Estimated by a model fitted to DFT

The +4 state of interstitial Te in wurtzite GaN was studied in surrogate HSE06, where its migration enthalpy equals 1.92 eV.
Within surrogate HSE06, vacancy-assisted Br on N sites (with V_N) in the -1 charge state in BN (hexagonal) is found to have an activation energy for migration of 4.56 eV.
Within ML-r2SCAN, interstitial Br [+3] in β-Ga2O3 is found to have a migration barrier of 0.72 eV.
The +3 state of vacancy-assisted I on O sites (with V_O) in SiO2 (α-quartz) was studied in ML-estimated r2SCAN, where its diffusion barrier equals 3.82 eV.
Interstitial Zn in charge state +2 in Si3N4 [P63/m] (β-phase) was studied in ML-predicted r2SCAN, where its migration barrier equals 0.05 eV.
La_Rh–V_Rh pair in Rh (fcc) was studied in surrogate r2SCAN, where its hopping barrier for long-range diffusion equals 2.21 eV.
Within ML-estimated r2SCAN, the +4 state of mobile interstitial Mo in rutile GeO2 is found to have a migration barrier of 2.12 eV.
Within surrogate r2SCAN, S_int, q = 0 in WSe2 [P63/mmc] (bulk 2H) is found to have a hopping barrier for long-range diffusion of 1.04 eV.